Learned estimates of DFT results

Crystal & Symmetry & System & Functional & Remark & Result \\
\hline
La$_8$SnGeTe$_2$As$_4$(113) slab & P4/mmm & - & ML-r2SCAN+rVV10 & - & work function φ 3.4 eV \\
PH$_4$SbO$_2$ & P2$_1$/c & - & ML-r2SCAN+rVV10 & - & m$_h$* 1.4 m₀ \\
Cu4Sr3Ge2N6 & Cm & - & ML-HSE06 & - & predicted band gap 1.8 eV \\
PdCoO$_2$–GaAs(110) interface & - & - & ML-r2SCAN & - & specific interfacial energy -1.5 J/m² \\
CaNi$_5$P$_3$ & Cmcm & - & ML-r2SCAN & - & shear modulus G 75 GPa \\
MnNiRhPt & Pmmm & - & ML-r2SCAN & - & shear modulus G 98 GPa \\
Y on c-BN(001) & - & - & ML-r2SCAN & - & specific interfacial energy 0.9 J/m² \\
molybdenum dinitride (MoN$_2$) & P6$_3$/mmc & interstitial Li (Li$_\text{i}$) & ML-r2SCAN with HSE06 band edges & further charges may be stable & (+/0) defect level above the top of the valence band 1.7 eV \\
LaIn$_3$Te$_6$ & P4$_2$/nmc & - & ML-GW (G0W0@HSE06) & - & predicted band gap 1.7 eV \\
Sc$_{11}$Ru$_4$ & Fm$\bar{3}$m & - & ML-r2SCAN & - & shear modulus G 28 GPa \\
Zr2SnO6 & P312 & - & ML-HSE06 & - & electronic dielectric constant 4.3 \\
CaZrN2 & R-3m & (01-15) surface & ML-LDA & - & VBM depth below vacuum 3.5 eV \\
La$_3$Co$_2$Zn$_9$ & Immm & Co–La exchange defect, charge: 0 & ML-r2SCAN & - & close anti-site pair energy 2.2 eV \\
tin(IV) sulfide (SnS$_2$) & P$\bar{3}$m1 & Mg dopant on a Sn site (MgSn) & ML-r2SCAN+rVV10 with HSE06 band edges & further charges may be stable & acceptor ionization energy (0/-) 1.0 eV \\
PdSe2 & P-3m1 & Pd and Se on each other's sites, charge: 0 & ML-r2SCAN+rVV10 & - & close anti-site pair energy 1.9 eV \\
SrP$_8$ & P$\bar{1}$ & - & ML-r2SCAN & - & m$_h$* 0.9 m₀ \\
Fe(110) on SiC(11−20) (4H structure) & - & - & ML-r2SCAN+rVV10 with HSE06 band edges & - & Schottky barrier Φ$_n$ 1.4 eV \\
C$_{20}$H$_{18}$Br$_4$O$_4$ & P$\bar{1}$ & - & ML-HSE06 & - & predicted band gap 3.5 eV \\
ScNiIn & P$\bar{6}$2m & - & ML-r2SCAN & - & compression modulus 107 GPa \\
Fr$_2$NaYPdCl$_8$ & P$\bar{1}$ & - & ML-HSE06 & - & predicted band gap 3.2 eV \\
Al$_2$O$_3$–BaO–HfO$_2$ glass (46 mol% Al$_2$O$_3$, 35 mol% BaO, 19 mol% HfO$_2$) & - & - & ML-r2SCAN with HSE06's shift & a learned potential made the glass; this method failed a lab check & predicted optical band gap E$_g$ from the Tauc plot 5.6 eV \\
TmGa5Fe2Co & P-62c & - & ML-PBEsol & - & bulk resistivity at room temperature 80 μΩ·cm \\
Ba$_3$Cu$_4$ & C2/m & Ba–Cu exchange defect, charge: 0 & ML-r2SCAN & - & close anti-site pair energy 2.4 eV \\
SiO$_2$-Ta$_2$O$_5$-MgO glass (molar ratio 87.1:7.5:5.4) & - & - & ML-r2SCAN & a learned potential made the glass & ΔE$_{form}$ -2.9 eV/atom \\